# ML estimates (not simulated directly)

ML-r2SCAN+rVV10 with HSE06 band edges run on single-layer antimonene contacted by AuIn2 (111) (remark: this method failed a lab check) finished: Schottky barrier Φn = 0.7 eV
ML-r2SCAN+rVV10 with HSE06 band edges run on monolayer SnSe2 on In(101) (remark: this method failed a lab check) finished: Schottky barrier Φn = 0.0 eV
ML-r2SCAN+rVV10 with HSE06 band edges run on single-layer phosphorene contacted by zirconium (0001) (remark: this method failed a lab check) finished: Schottky barrier Φn = 0.8 eV
ML-r2SCAN+rVV10 with HSE06 band edges run on single-layer molybdenum disulfide contacted by ruthenium (0001) (remark: this method failed a lab check) finished: Schottky barrier Φn = 0.7 eV
ML-r2SCAN+rVV10 with HSE06 band edges run on single-layer zirconium nitride chloride contacted by zirconium silicon selenide (remark: this method failed a lab check) finished: Schottky barrier Φn = 0.4 eV
ML-r2SCAN+rVV10 with HSE06 band edges run on single-layer α-In2Se3 (tetrahedral indium down) contacted by niobium diselenide (remark: this method failed a lab check) finished: Schottky barrier Φn = 1.3 eV
ML-r2SCAN+rVV10 with HSE06 band edges run on single-layer MoSSe (S side down) contacted by nickel (111) (remark: this method failed a lab check) finished: Schottky barrier Φn = 0.7 eV
ML-r2SCAN+rVV10 with HSE06 band edges run on single-layer tin selenide contacted by niobium (110) (remark: this method failed a lab check) finished: Schottky barrier Φn = 0.7 eV
ML-r2SCAN+rVV10 with HSE06 band edges run on single-layer zirconium triselenide contacted by purple plague (111) (remark: this method failed a lab check) finished: Schottky barrier Φn = 0.3 eV
ML-r2SCAN+rVV10 with HSE06 band edges run on single-layer α-In2Se3 (tetrahedral indium down) contacted by arsenic (01-12) (remark: this method failed a lab check) finished: Schottky barrier Φn = 0.5 eV
ML-r2SCAN+rVV10 with HSE06 band edges run on single-layer hafnium disulfide contacted by iridium (110) (remark: this method failed a lab check) finished: Schottky barrier Φn = 0.6 eV
ML-r2SCAN+rVV10 with HSE06 band edges run on single-layer h-BN contacted by vanadium nitride (100) (remark: this method failed a lab check) finished: Schottky barrier Φn = 2.4 eV
ML-r2SCAN+rVV10 with HSE06 band edges run on single-layer α-In2Se3 (tetrahedral indium down) contacted by aluminum (110) (remark: this method failed a lab check) finished: Schottky barrier Φn = 0.2 eV
ML-r2SCAN+rVV10 with HSE06 band edges run on single-layer zirconium triselenide contacted by AuIn2 (111) (remark: this method failed a lab check) finished: Schottky barrier Φn = 0.4 eV
ML-r2SCAN+rVV10 with HSE06 band edges run on monolayer ZrSe2 on CoSi2(111) (remark: this method failed a lab check) finished: Schottky barrier Φn = 0.3 eV
ML-r2SCAN+rVV10 with HSE06 band edges run on single-layer antimony telluride contacted by palladium (110) (remark: this method failed a lab check) finished: Schottky barrier Φn = 0.1 eV
ML-r2SCAN+rVV10 with HSE06 band edges run on single-layer α-In2Se3 (octahedral indium down) contacted by iridium (111) (remark: this method failed a lab check) finished: Schottky barrier Φn = -0.3 eV
ML-r2SCAN+rVV10 with HSE06 band edges run on single-layer WSSe (S side down) contacted by niobium diselenide (remark: this method failed a lab check) finished: Schottky barrier Φn = 1.5 eV
ML-r2SCAN+rVV10 with HSE06 band edges run on single-layer hafnium diselenide contacted by rhenium (0001) (remark: this method failed a lab check) finished: Schottky barrier Φn = 0.2 eV
ML-r2SCAN+rVV10 with HSE06 band edges run on single-layer germanium selenide contacted by gallium (010) (remark: this method failed a lab check) finished: Schottky barrier Φn = 0.9 eV
ML-r2SCAN+rVV10 with HSE06 band edges run on single-layer zirconium nitride chloride contacted by iridium (111) (remark: this method failed a lab check) finished: Schottky barrier Φn = 0.5 eV
ML-r2SCAN+rVV10 with HSE06 band edges run on single-layer MoSi2N4 contacted by aluminum (111) (remark: this method failed a lab check) finished: Schottky barrier Φn = 0.2 eV
ML-r2SCAN+rVV10 with HSE06 band edges run on single-layer bismuth oxybromide contacted by 1T-TaSe2 (remark: this method failed a lab check) finished: Schottky barrier Φn = 0.2 eV
ML-r2SCAN+rVV10 with HSE06 band edges run on single-layer MoSSe (Se side down) contacted by Cu3Au (111) (remark: this method failed a lab check) finished: Schottky barrier Φn = 0.8 eV
ML-r2SCAN+rVV10 with HSE06 band edges run on single-layer germanium monosulfide contacted by HfSiS (remark: this method failed a lab check) finished: Schottky barrier Φn = 1.5 eV
ML-r2SCAN+rVV10 with HSE06 band edges run on single-layer antimony telluride contacted by magnesium (10-10) (remark: this method failed a lab check) finished: Schottky barrier Φn = -0.4 eV
ML-r2SCAN+rVV10 with HSE06 band edges run on single-layer tin monoxide contacted by Ti3C2Cl2 (remark: this method failed a lab check) finished: Schottky barrier Φn = 2.5 eV
ML-r2SCAN+rVV10 with HSE06 band edges run on single-layer zirconium nitride chloride contacted by lead (110) (remark: this method failed a lab check) finished: Schottky barrier Φn = 0.1 eV
ML-r2SCAN+rVV10 with HSE06 band edges run on monolayer h-BN on Sn(100) (remark: this method failed a lab check) finished: Schottky barrier Φn = 2.8 eV
ML-r2SCAN+rVV10 with HSE06 band edges run on single-layer palladium disulfide contacted by tungsten disilicide (110) (remark: this method failed a lab check) finished: Schottky barrier Φn = 0.7 eV
ML-r2SCAN+rVV10 with HSE06 band edges run on monolayer WSi2N4 on NiAl(110) (remark: this method failed a lab check) finished: Schottky barrier Φn = 1.6 eV
ML-r2SCAN+rVV10 with HSE06 band edges run on monolayer SnSe on Pt(100) (remark: this method failed a lab check) finished: Schottky barrier Φn = 0.7 eV